Machine-learning estimates.

[ML-r²SCAN] YMn6Ge6 (space group P6/mmm): estimated band gap = 0.00 eV
[ML-r2SCAN+U] K3NiNp2O9 (space group P21/c): estimated band gap = 1.48 eV
[ML-r2SCAN+rVV10] Ag2Rb2Te4Zr (space group C222): estimated band gap = 1.56 eV
[ML-r2SCAN+rVV10] CaH18N4O4Si12 (space group P21): estimated band gap = 3.41 eV